Machine-learning estimates, not calculations

polar orthorhombic HfO2, Sc at a site normally held by Hf with substitutional Mo on the Hf site as its nearest neighbour by surrogate HSE06 (remark: shallow levels aren't counted) => transition level above valence band (-4/-5) 5.67 eV